All results below come from a machine-learned surrogate that estimates what the named method would give; none is a calculation or measurement. Some random noise has been added.

The estimated HSE prediction for the complex binding energy for neutral defects (> 0 is attractive) of Li substituting for Si next to an Al interstitial defect (Li(Si)–Al(i)) in zinc blende Si0.5Ge0.5 (an ordered alloy) is 2.67 eV.
For the defect in diamond cubic Si (Fd-3m) made by adding a single lithium interstitial to the vacancy-dopant cluster NV, the capture energy (drop in energy on adding one neutral interstitial to the neutral cluster) expected from estimated HSE is about 2.38 eV.
The estimated HSE prediction for the association energy (neutral pair from neutral constituents, positive means attraction) of interstitial Cl next to interstitial W in diamond-cubic Ge (Fd-3m) is about 0.6 eV.
The entry for a vacancy with two Bi and two Sn on neighbouring lattice sites in α-germanium records the estimated HSE total binding energy (fully separated minus clustered, neutral charge states throughout) as about 4.19 eV.
For reference, the estimated HSE binding energy of the complex (energy released on pairing) for neutral defects for a complex of Na at the Ge position and Ga at the Ge position (Na_Ge–Ga_Ge) in zinc-blende GeSi (F-43m, modeled as an ordered alloy) is about 0.9 eV.
Estimated HSE puts the complex binding energy (> 0 is attractive) for neutral defects for the (S_{Si}–Cu_{i}) defect complex in zinc-blende SiGe (atomically ordered alloy) at 0.7 eV.
As for Sr on Ge's site next to Zr on Si's site in zinc-blende SiGe (F-43m, an ordered alloy), the complex binding energy for neutral pair from neutral constituents (positive means attraction) with estimated HSE comes out at 2.7 eV.
Based on estimated HSE, the binding energy E_b (neutral defects, positive if bound) for the Al-F pair (Al_Ge–F_Ge) in zinc-blende Si0.5Ge0.5 (modeled as an ordered alloy) is estimated at 1.16 eV.
As for diamond cubic Si (Fd-3m) containing interstitial cobalt attached to a single As4V defect, the neutral-interstitial binding energy with estimated HSE comes out at 2.3 eV.
The table lists the estimated HSE complex binding energy (> 0 is attractive) for neutral pair from neutral constituents for the lanthanum–tantalum complex (La_Ge–Ta_Ge) in germanium as 2.8 eV.
We report the estimated HSE pair binding energy for neutral pair from neutral constituents (positive if bound) for ruthenium replacing germanium neighboring an interstitial vanadium atom in zincblende Si<sub>0.5</sub>Ge<sub>0.5</sub> (ordered alloy structure) as about 1.9 eV.
Here the interstitial trapping energy (energy before capture minus energy after, neutral charge states throughout) for the nickel interstitial attached to a complex of one vacancy and two Al on adjoining lattice sites in diamond-cubic Ge is given by estimated HSE as 2.78 eV.
Result for H on Ge's site next to Li on Ge's site in diamond-cubic Ge (Fd-3m), estimated HSE level, binding energy (positive if they attract) (between neutral defects): 1.74 eV.
The complex binding energy for neutral pair from neutral constituents (> 0 is attractive) for the Be_Ge-La_Ge complex in α-germanium, according to estimated HSE, is 1.4 eV.
